Compound  Symmetry  System  Theory  Remark  Result
YZr4Ga3Te3As4Se9  Pmmm  -  ML-r2SCAN  -  bulk modulus 52 GPa
Zr$_{4}$Mn$_{2}$KAs$_{3}$Te$_{6}$  Amm2  -  ML-r2SCAN, from the Fermi surface  -  mean plasma frequency 2.0 eV
tetragonal NbP(001) on orthorhombic RuGa$_{2}$(001)  -  -  ML-r2SCAN+rVV10  this method failed a lab check  work of separation 4.2 J/m²
rhombohedral Sr$_{3}$P$_{2}$O$_{8}$(01$\bar{1}$5) on cubic Lu$_{2}$O$_{3}$(110)  -  -  ML-r2SCAN+rVV10  this method failed a lab check  work of separation 1.4 J/m²
MgLaBaF$_{7}$  P2$_{1}$/c  -  ML-r2SCAN  -  hole mass 16 m_e
56La$_{2}$O$_{3}$–44Ta$_{2}$O$_{5}$ glass (mol%)  -  -  ML-r2SCAN+rVV10  a learned potential made the glass  density 7.1 g/cm³
Ca3Hf2O7  Cmc21  -  ML-r2SCAN  without LO-TO splitting  highest zone-center phonon frequency 766 cm-1
VNaN$_{2}$(4$\bar{3}$$\bar{1}$1) surface  R3  -  ML-r2SCAN  -  ionization energy 4.0 eV
germanium selenide (GeSe)  Cmcm  -  ML-HSE06, on the structure from rev-vdW-DF2  -  electronic permittivity in HSE06 22
YTlPtPdCa(111) surface  P4/nmm  -  ML-r2SCAN  -  work function 3.3 eV
HfSe$_{2}$ monolayer on a TiC(100) electrode  -  -  ML-r2SCAN+rVV10  -  unrelaxed work of separation 0.5 J/m²
MoS$_{2}$ monolayer on a Fe(100) electrode  -  -  ML-r2SCAN+rVV10 with HSE06 band edges  this method failed a lab check  electron barrier 0.5 eV
Ta$_{4}$N$_{2}$H(01$\bar{1}$1) surface  P$\bar{3}$m1  -  ML-r2SCAN  -  surface energy 2.1 J/m2
Lu$_{4}$Sr$_{3}$O$_{9}$(10$\bar{1}$1) surface  R32  from the bulk band edges  ML-r2SCAN  -  ionization energy 5.0 eV
GaAs channel with an a-La$_{0.7}$Ti$_{0.3}$ON$_{0.43}$ dielectric  -  -  ML-r2SCAN with hybrid band edges, after melting in r2SCAN  this method failed a lab check  electron barrier 1.4 eV
LaRh3SnB  P-3m1  -  ML-r2SCAN  -  bulk modulus 154 GPa
Sn$_{2}$CdBeSb$_{4}$  I$\bar{4}$  -  ML-r2SCAN  without LO-TO splitting  highest zone-center phonon frequency 435 cm-1
Mg$_{6}$Ge$_{2}$Sn  Immm  -  ML-r2SCAN  -  mean lattice thermal conductivity with one isotope of each element at 300 K by the Boltzmann equation in r2SCAN 6 W/(m K)
IrSnGd$_{4}$  F$\bar{4}$3m  -  ML-r2SCAN  -  shear modulus 31 GPa
Al$_{2}$Rb$_{2}$Se$_{3}$S  C2  calculated at 300 K  ML-r2SCAN  -  isotopically pure lattice thermal conductivity 0.7 W/(m K)
Hf$_{2}$InBiO$_{8}$(010) surface  P2  -  ML-r2SCAN  -  surface energy 1.3 J/m2
GaTe monolayer on a RuAl(110) electrode  -  -  ML-r2SCAN+rVV10  -  unrelaxed work of separation 1.4 J/m²
Ag(001) on top of rutile-type GeO$_{2}$(101)  -  -  ML-r2SCAN+rVV10 with HSE06 band edges  -  electron barrier 0.6 eV
NiMn$_{3}$Mg$_{3}$La$_{3}$P$_{10}$  I$\bar{4}$m2  -  ML-r2SCAN  -  bulk modulus 74 GPa